1. Y$_{14}$BiPd$_5$Pt$_{11}$ (Pm): ML-DFT-r2SCAN reflectance (λ = 633 nm) 51.5 %
2. Y$_4$Bi$_2$SbS (P2/m): ML-r2SCAN+rVV10 reflectance (λ = 633 nm) 36.1 %
3. Y2Ni3CuAl4 (P42/mmc): ML-DFT-r2SCAN reflectance (λ = 633 nm) 59.6 %
4. Sc$_2$NbZn$_2$BRh$_3$ (Pc): ML-DFT-r2SCAN reflectance (λ = 633 nm) 53.1 %
5. Zr$_2$Rh$_4$Ir$_2$B (I4/mmm): ML-DFT-r2SCAN reflectance (λ = 633 nm) 48.2 %
6. YTh$_3$Ag$_{16}$Ir$_2$ (Cmmm): ML-DFT-r2SCAN reflectance (λ = 633 nm) 62.5 %
7. ZrSeCl (Pmmn): ML-r2SCAN+rVV10 reflectance (λ = 633 nm) 26.2 %
8. Hf$_3$SiC$_2$ (P6$_3$/mmc): ML-DFT-r2SCAN reflectance (λ = 633 nm) 54.0 %
9. Y$_3$GaNi$_2$ (Pm$\bar{3}$m): ML-DFT-r2SCAN reflectance (λ = 633 nm) 43.4 %
10. ScSiSe (P4/nmm): ML-DFT-r2SCAN reflectance (λ = 633 nm) 41.0 %
11. ZnAlAs$_4$S$_8$ (Pma2): ML-DFT-r2SCAN reflectance (λ = 633 nm) 28.3 %
12. Sr$_2$YPdO$_6$ (Fm$\bar{3}$m): ML-DFT-r2SCAN reflectance (λ = 633 nm) 12.0 %
13. La2GdYN4 (P2/m): ML-DFT-r2SCAN reflectance (λ = 633 nm) 26.9 %
14. Pd$_3$Zn$_5$ (Cmmm): ML-DFT-r2SCAN reflectance (λ = 633 nm) 71.4 %
15. HfZr$_2$Ti (I$\bar{4}$m2): ML-DFT-r2SCAN reflectance (λ = 633 nm) 58.7 %
16. InGe$_2$Te$_3$ (Ibam): ML-r2SCAN+rVV10 reflectance (λ = 633 nm) 67.6 %
17. La$_3$Ag$_2$As$_4$ (C2/m): ML-r2SCAN+rVV10 reflectance (λ = 633 nm) 41.5 %
18. Zr$_2$Sb$_3$ (R$\bar{3}$): ML-DFT-r2SCAN reflectance (λ = 633 nm) 47.9 %
19. La$_2$Pd$_4$AuGa$_3$ (P$\bar{4}$m2): ML-DFT-r2SCAN reflectance (λ = 633 nm) 58.4 %
20. HoPt$_3$Sb (I4mm): ML-DFT-r2SCAN reflectance (λ = 633 nm) 53.2 %
21. ErScTi12 (P4/mmm): ML-DFT-r2SCAN reflectance (λ = 633 nm) 54.3 %
22. Sc$_2$RuAl$_3$ (P6$_3$/mmc): ML-DFT-r2SCAN reflectance (λ = 633 nm) 54.4 %
23. Rh$_2$PdAg$_2$ (P4/mbm): ML-DFT-r2SCAN reflectance (λ = 633 nm) 69.6 %
24. Sc$_2$PbS (R3m): ML-DFT-r2SCAN reflectance (λ = 633 nm) 55.6 %
25. Pd$_5$CdB (P$\bar{4}$): ML-DFT-r2SCAN reflectance (λ = 633 nm) 60.4 %
26. SrMgHgSn$_2$ (I$\bar{4}$m2): ML-DFT-r2SCAN reflectance (λ = 633 nm) 51.8 %
27. AgAuSn$_3$ (C2/c): ML-DFT-r2SCAN reflectance (λ = 633 nm) 73.0 %
28. Np$_5$GaS$_4$ (I4/m): ML-DFT-r2SCAN reflectance (λ = 633 nm) 43.4 %
29. CaAg$_2$Ga (Pnma): ML-DFT-r2SCAN reflectance (λ = 633 nm) 62.8 %
30. ZrGaSb (I4/mmm): ML-r2SCAN+rVV10 reflectance (λ = 633 nm) 50.5 %
31. Nb9V9Si12Ge8W (Cm): ML-DFT-r2SCAN reflectance (λ = 633 nm) 51.7 %
32. YRh$_3$Si$_2$ (Imma): ML-DFT-r2SCAN reflectance (λ = 633 nm) 54.8 %